* H6C9Br3N4ClO2 (space group P-1, No. 2): ML-r²SCAN+rVV10 effective mass of electrons 6.0 m₀
* Au3Cu on CdSe(000-1): ML-r²SCAN interfacial energy σ 0.62 J/m²